Estimates, from a fitted model

Columns: ML-estimated band gap [eV]; ML-estimated bulk modulus [GPa]
RbSbSeTe 0.85 19.3
CsGd5Ge4O16 5.20 102
PBrO2 5.78 13.4
KCrS1.4Te0.6 1.39 50
Al0.26In0.74P 2.01 75
GaSb2 0.42 48.1
In0.2Ga0.8P 2.24 82
Co2TaN3 0.79 246
AgGa0.3In0.7S2 2.10 56
Cl7O12 3.77 11.1
Fe(BrO3)3 2.47 33.0
Se0.9S0.1 1.96 14.8
Ag3NbS3.58Li0.42 2.35 28.5
CsGd9(Cd2Se9)2 2.01 53
ScCoGe2O7 3.24 138
Cs2.4Pd0.6Bi (space group Fm-3m, #225) 0.64 15.3
Dy1.3Er0.7S3 2.29 82
KGaSnO4 4.03 66
Sn0.8Ge0.2S2 2.69 20.5
K2Se0.92S0.08Br6 2.04 16.6
Li1.98Ag0.02RuO3 0.20 110
Na2Ta2SiMo2O14 3.39 71
Te0.92O0.08 0.50 21.2
Mn0.066Zn0.594Cu1.85Cd0.44SnS4.1 1.45 69